Neural-network predictions for known or invented materials:

ML-r²SCAN gives HfSiAs4Ru [P1] a bulk modulus of 125 GPa.
ML-r²SCAN+rVV10 predicts that orthorhombic BaAu2P4(011) with an anosovite-type Ta3N5(001) overlayer (remark: this method failed a lab check) has a work of separation of 1.4 J/m².
ML-r²SCAN+rVV10 predicts that zirconium tungsten oxide (Zr2WO7) [P3m1] has a mean electron mass of 1.4 electron masses.
ML-r²SCAN predicts that In12AgSb3Au2 [C2221] has a plasma frequency of 4.2 eV.
ML-r²SCAN+rVV10 with HSE06 band edges gives the interface between Pb(111) and SrF2(111) (fluorite type) an electron barrier of 3.4 eV.
ML-r²SCAN with HSE06 band edges gives YB12 on GaN(000-1) (remark: this method failed a lab check) an electron barrier of -0.1 eV.
ML-HSE06 gives alpha-MgSO4 an electronic permittivity of 2.5.
ML-r²SCAN gives intermetallic La3Rh3Ga [Cmcm] a bulk modulus of 84 GPa.
ML-r²SCAN predicts that N in Ru at 700 K has a free energy of segregation to grain boundaries of -1.1 eV.
ML-r²SCAN+rVV10 predicts that Fm-3m LiBr(100) on P4/nmm BaHI(001) (remark: this method failed a lab check) has a work of separation of 0.2 J/m².
ML-r²SCAN with HSE06 band edges predicts that F incorporated on the O sublattice (F_O) in LuAlGa2Bi2C3O15 [P-1] (at the allowed chemical potentials that minimize its formation energy) (remark: further charges may be stable) has a formation energy with Fermi level in mid gap of 0.9 eV.
ML-r²SCAN gives intermetallic Hf3In2Ga [Cmcm] an estimated band gap of 0.0 eV.